Neural-network predictions for possibly hypothetical materials

We ran ML-r2SCAN+U on cadmium cobalt iron oxide (Cd3CoFe8O16) [I-42d] and found that its formation energy from the elements is -1.61 eV per atom.
We ran an ML model of a learned potential on glassy Sr0.5Si0.29Y0.21O0.818N0.385 and found that its mass density is 4.19 g cm⁻³.
When H22C22SBrO5 [P21] is calculated with ML-r2SCAN+rVV10, the formation energy from the elements is -0.17 eV per atom.
When intermetallic Ti3Mo2AlSn3 [P63/mcm] is calculated with ML-DFT (r2SCAN), the incompressibility is 141 GPa.
When a (001) slab of tantalum niobium carbide (Ta5NbC5) [C2/m] is calculated with ML-DFT (r2SCAN), the γ_surf is 2.38 J/m2.
We ran ML-DFT (r2SCAN) on GeSi4Se6 [F-43m] and found that its average electron effective mass is 0.57 m0.
We ran ML-DFT (r2SCAN) on amorphous Ni55P24Al10Nb11 (remark: a learned potential made the glass) and found that its E_form is -0.49 eV per atom.
We ran ML-DFT (r2SCAN) on iron tin antimonide (Fe4SnSb) [P-62m] and found that its incompressibility is 93 GPa.